{"formula": "Rb₂LiYF₆", "sg": "#225", "xc": "ML-HSE06", "predicted band gap [eV]": 9.6}
{"formula": "Be₂CdSe₃", "sg": "#9", "xc": "ML-PBE0", "predicted band gap [eV]": 3.9}
{"formula": "MgHfZr2Ba4", "sg": "P2/m", "xc": "ML-HSE06", "predicted band gap [eV]": 0.0}
{"formula": "SrY₄Mg₂Zn₂Si₉", "sg": "#119", "xc": "ML-HSE06", "predicted band gap [eV]": 0.0}
{"formula": "aragonite-type neodymium orthoborate", "xc": "ML-HSE06", "remark": "4f levels left out", "predicted band gap [eV]": 6.4}
{"formula": "Li₃Mg₂SbS₆", "sg": "#12", "xc": "ML-HSE06", "predicted band gap [eV]": 1.9}
{"formula": "K₂SrAg₂S₃", "sg": "#63", "xc": "ML-HSE06", "predicted band gap [eV]": 2.3}
{"formula": "Sb₂O₃(SO₃)₂", "sg": "#14", "xc": "ML-HSE06", "predicted band gap [eV]": 5.4}
{"formula": "Cs₂PdBr₂Cl₂", "sg": "#65", "xc": "ML-HSE06", "predicted band gap [eV]": 2.9}
{"formula": "GeTe₂ (germanium ditelluride)", "sg": "#9", "xc": "ML-DD-r²SCANH with spin-orbit coupling", "predicted band gap [eV]": 1.0}
{"formula": "Ba₈TiSn₃O₁₆", "sg": "#127", "xc": "ML-HSE06", "predicted band gap [eV]": 4.0}
{"formula": "Pr(NO3)3·6H2O", "sg": "P-1", "xc": "ML-HSE06", "remark": "4f levels left out", "predicted band gap [eV]": 5.5}
{"formula": "MgCdPo₂", "sg": "#160", "xc": "ML-HSE06", "predicted band gap [eV]": 0.9}
{"formula": "YPtGe₂Sn", "sg": "#107", "xc": "ML-HSE06", "predicted band gap [eV]": 0.0}
{"formula": "NaBiMgCl₆", "sg": "#163", "xc": "ML-HSE06", "predicted band gap [eV]": 5.0}
{"formula": "Mg2LuPrO4F2", "sg": "Pnma", "xc": "ML-HSE06", "remark": "4f levels left out", "predicted band gap [eV]": 6.2}
{"formula": "Mg2PS2N5", "sg": "Cmc21", "xc": "ML-G0W0 with spin-orbit coupling", "predicted band gap [eV]": 5.3}
{"formula": "SrYAgS₃", "sg": "#62", "xc": "ML-DD-r²SCANH with spin-orbit coupling", "predicted band gap [eV]": 3.0}
{"formula": "CaLuMgNbO₆", "sg": "#7", "xc": "ML-HSE06", "predicted band gap [eV]": 5.4}
{"formula": "BeIn₄Ga₂F₈", "sg": "#119", "xc": "ML-HSE06", "predicted band gap [eV]": 1.6}
{"formula": "RbMnNiO3", "sg": "C2/m", "xc": "ML-HSE06", "predicted band gap [eV]": 3.0}
{"formula": "AgBa₂Te₄", "sg": "#15", "xc": "ML-HSE06", "predicted band gap [eV]": 0.0}
{"formula": "Sr₇B₄O₁₄", "sg": "#167", "xc": "ML-HSE06", "predicted band gap [eV]": 4.5}
{"formula": "FeCoGa₆", "sg": "#176", "xc": "ML-HSE06", "predicted band gap [eV]": 0.0}
{"formula": "GePdSe2S", "sg": "P3221", "xc": "ML-HSE06", "predicted band gap [eV]": 1.9}
{"formula": "Ra2GdYF10", "sg": "P21", "xc": "ML-HSE06", "predicted band gap [eV]": 8.9}
{"formula": "Hf₂₁Sc₂Ti₄Sb₉O₁₈", "sg": "#26", "xc": "ML-HSE06", "predicted band gap [eV]": 0.0}
{"formula": "Fr₂ThBr₆", "sg": "#225", "xc": "ML-HSE06", "predicted band gap [eV]": 5.3}
{"formula": "Cs₂TeO₃ (cesium tellurite)", "sg": "#150", "xc": "ML-GW (G0W0@r²SCAN)", "predicted band gap [eV]": 6.1}
{"formula": "Na₄CdOF₄", "sg": "#129", "xc": "ML-HSE06", "predicted band gap [eV]": 2.1}
{"formula": "Ga₄GeSiAs₄", "sg": "#160", "xc": "ML-HSE06", "predicted band gap [eV]": 1.3}
{"formula": "Sr₃GeS₄", "sg": "#221", "xc": "ML-HSE06", "predicted band gap [eV]": 1.6}